Properties predicted by machine learning for possibly hypothetical materials.

At the ML-r2SCAN+rVV10 level, melt-quenched amorphous C-Si-H (43 at.% Si and 7 at.% H, balance C, 1.916 g/cc) (remark: a learned potential made the glass) shows a formation energy per atom of 0.33 eV/atom.

At the ML-r2SCAN+rVV10 level, melt-quenched amorphous SiMgOxNy (Si:Mg = 68:32, O:N = 79:21) (remark: a learned potential made the glass) shows a formation energy per atom of -2.54 eV/atom.